A fitted model's guesses for real and hypothetical materials (not first-principles results)

According to ML-r²SCAN, Y$_2$RhAgC (space group P4/mmm) has an elastic modulus c$_{44}$ of 40.1 GPa.
According to ML-r²SCAN, TaNiPd$_4$Au$_4$ (space group Cmmm) has an imaginary part of the interband dielectric function at 2 eV of 27.8.
At the ML-r²SCAN level, ScCoRuZn (space group Pmm2) shows a reflectance at 550 nm of 54.8 %.
According to ML-r²SCAN+rVV10, CrGeClF (space group F$\bar{4}$3m) has a reflectance at 550 nm of 32.5 %.